# Machine-learning estimates for known or invented materials (not calculations)

an ML model of the study of a defect (r²SCAN, against HSE06's band edges) run on tetragonal MgInAlO4 (P4122), Na interstitial defect (Na_{i}) (remark: further charges may be stable) finished: defect formation energy for a midgap Fermi level, minimized over the allowed atomic chemical potentials = 1.9 eV
ML-r²SCAN with HSE06's shift run on melt-quenched amorphous In7As14Se79 (remark: a learned potential made the glass; this method failed a lab check) finished: predicted optical band gap (Tauc) = 1.4 eV
ML-HSEsol run on monoclinic TaW2ReS8 (Cm) finished: predicted band gap = 1.2 eV
ML-hybrid DFT (HSE06) run on triclinic Cs2CdCr4O14·2H2O (P-1) finished: predicted band gap = 4.1 eV
ML-DFT (r2SCAN) run on MgMnNiPd (F-43m) finished: plasma frequency = 6.3 eV
ML-hybrid DFT (HSE06) run on Cd4SeS3 (R3m), N on Se's site (remark: further charges may be stable) finished: (0/-1) CTL above the VBM = 0.4 eV
ML-r²SCAN+rVV10 run on rhombohedral ZrSnTe3 (R-3), neutral Te vacancy (V_{Te}), Te-rich regime finished: formation energy E_f = 2.5 eV
ML-HSE06 with spin-orbit coupling run on triclinic CuZn3InS5 (P1) finished: predicted band gap = 2.2 eV